ML estimates for real and hypothetical materials (not simulated directly).

Li₂BaSe₂ (space group #139)
functional: ML-r²SCAN
static dielectric constant: 13

HgZnGe₄P₄ (space group #4)
functional: ML-r2SCAN and r2SCAN+rVV10
static dielectric constant: 16

AuSn₄ (010)/Zr₂O₃ (0001) (R3̄c), fit 3
functional: ML-r2SCAN+rVV10
remark: this method failed a lab check
work of separation: 1.8 J/m²

GaAs0.3125Sb0.6875/Zn0.625Cd0.375Se on InP(110)
functional: ML-HSE06 + spin-orbit coupling
remark: this method failed a lab check
electron barrier from the first layer into the second: -0.4 eV

CsCo₂Te (space group #99)
functional: ML-r²SCAN
formation energy: -0.2 eV/atom

MgTe/Cd₀.₅₆₂₅Mg₀.₄₃₇₅Te heterojunction on MgTe(110)
functional: ML-HSE06 + spin-orbit coupling
remark: this method failed a lab check
electron barrier from the first layer into the second: -0.6 eV

AcCdSbPtF₁₄ (space group #148)
functional: ML-r²SCAN
electronic permittivity by r2SCAN: 2.4

VZn₃/GaN (0001̄)
functional: ML-r²SCAN
interface energy: 1.3 J/m²

PtIn₂/AlAs (110)
functional: ML-r2SCAN with HSE06 band edges
remark: this method failed a lab check
electron barrier: 1.0 eV

Sr₀.₅Pb₀.₅SnO₃/CaZr₀.₂₅Sn₀.₇₅O₃ heterojunction on SrTiO₃(001)
functional: an ML model of a dielectric-dependent hybrid + spin-orbit coupling
remark: this method failed a lab check
hole barrier from the first layer into the second: 1.3 eV

Ga₂Ni₆La₃ (space group #229), (2 1 1) face
functional: ML-r²SCAN
work function: 2.9 eV

NiCs₂C₂ (space group #164), (0001) face, from the bulk band edges
functional: ML-r²SCAN
ionization potential: 1.8 eV

Mg₄Sb₂Te (space group #122)
functional: ML-r2SCAN+rVV10
predicted band gap: 1.6 eV

W₃ZnK₄O₁₂ (space group #2)
functional: ML-r²SCAN
predicted band gap: 5.0 eV

Ga₄Sb₃P (space group #215), P_Ga defect
functional: ML-r2SCAN+rVV10 with HSE06 band edges
remark: further charges may be stable
transition level above valence band (+1/0): 0.4 eV

Zr₂Fe₁₁Co₂B₂Pb (space group #47)
functional: ML-r²SCAN
shear modulus: 72 GPa

amorphous SiO₂/HfO₂ with a mixed-oxide dipole layer (75% Tm, 25% Ca)
functional: ML-r²SCAN
remark: a learned potential made the glass; this method failed a lab check; the HfO2 is largely crystalline
threshold shift: -0.43 V

largely disordered AlTl on amorphous ZrO2
functional: ML-r²SCAN
remark: a learned potential made the glass; this method failed a lab check
effective work function: 3.6 eV

Ga₂Mg₃Ge₃O₁₂ (space group #166)
functional: ML-r2SCANh
static dielectric constant: 16

K₀.₅Na₀.₅NbO₃/LaAl₀.₂₅Sc₀.₇₅O₃ heterojunction on SrZr₀.₂₅Ti₀.₇₅O₃(001)
functional: an ML model of a dielectric-dependent hybrid + spin-orbit coupling
remark: this method failed a lab check
hole barrier from the first layer into the second: 0.0 eV

Hg₂Ni₂ZnBa₂Sb₂Te₁₀ (space group #2), single Ni ↔ Zn site swap, charge: 0
functional: ML-r2SCAN+rVV10
energy to exchange two nearby atoms: 0.5 eV

InSnSiN3 (space group P63)
functional: ML-r2SCAN+rVV10
hole mass: 1.0 m_e

PtPdBaGe₂ (space group #119), (0 0 1) face
functional: ML-r2SCAN+rVV10
work function: 1.5 eV

Zr2NiSi2 (space group P4/nmm), (111) surface
functional: ML-r²SCAN
work function: 4.2 eV

HgZn7Se8 (space group F-43m)
functional: ML-r2SCAN+rVV10
bulk modulus: 65 GPa

V3CoP4S4 (space group P213), (201) surface
functional: ML-r²SCAN
ionization potential: 5.2 eV

ZnIn2Te4 (space group I-4), Te vacancy
functional: ML-DD-RSH-CAM
remark: further charges may be stable
transition level above valence band (0/-1): 1.6 eV

Ag₈GeAuF₁₃ (space group #8)
functional: ML-HSE
electronic permittivity: 3.2

HgAg₂SiTe₂Se₂ (space group #5), (1 0 0) face
functional: ML-r2SCAN+rVV10
ionization potential: 5.0 eV

InCe₆O₁₂ (space group #164), (011̄2) face
functional: ML-r²SCAN
surface energy: 0.9 J/m2

NbC (100)/FeSe₂ (101)
functional: ML-r2SCAN+rVV10
remark: this method failed a lab check
work of separation: 1.1 J/m²

amorphous Al58Si31Ti11 oxynitride with 39% N
functional: ML-r²SCAN
remark: a learned potential made the glass
formation energy: -2.3 eV/atom